Surrogate-model predictions

Within estimated r²SCAN, diffusion of interstitial Pd in bixbyite yttrium sesquioxide (1+ charge state) is found to have a migration barrier of 0.82 eV.
N migration by the vacancy mechanism in HfO2 in Pca21 (polar orthorhombic, on O's site, paired with a vacancy of O, charge +1) was studied in estimated r²SCAN, where its migration barrier equals 1.23 eV.
Within ML-estimated r²SCAN, diffusion of interstitial N in rutile tin(IV) oxide (3- charge state) is found to have a migration barrier of 1.57 eV.
V_Ge-mediated Sb_Ge diffusion in rutile germanium(IV) oxide (3- charge state) was studied in ML-r²SCAN, where its migration barrier equals 2.97 eV.
V_Ga-mediated Lu_Ga diffusion in zinc blende gallium monophosphide (3- charge state) was studied in ML-estimated r²SCAN, where its migration barrier equals 2.28 eV.
Pd migration by the interstitial mechanism in ZnSe in F-43m (zinc-blende, charge +1) was studied in ML-predicted r²SCAN, where its migration barrier equals 0.33 eV.